Estimated by a model fitted to DFT

[ML-estimated HSE] alpha-Al2O3 (R-3c), Li on Al's site next to interstitial H: complex binding energy (isolated defects minus complex) for (Li(Al)–H(i))′ formed from Li(Al)′′ + H(i)^{•} = 1.7 eV
[ML-estimated HSE] monoclinic HfO2 (#14), tellurium substituting for oxygen neighboring aluminum substituting for hafnium (Te(O)–Al(Hf)): complex binding energy (isolated defects minus complex) for n-type limit, EF = Ec = 1.37 eV
[ML-predicted HSE] 4H-SiC, sulfur substituting for carbon neighboring indium substituting for silicon (S(C)–In(Si)): complex binding energy (isolated defects minus complex) for (In(Si)–S(C))^{×} formed from In(Si)′ + S(C)^{•} = 0.84 eV
[ML-estimated HSE] HfZrO4 (Pc), Al on Hf's site next to Be on Hf's site, an ordered alloy (remark: shallow levels aren't counted): (-1/-3) defect level above the top of the valence band = 1.81 eV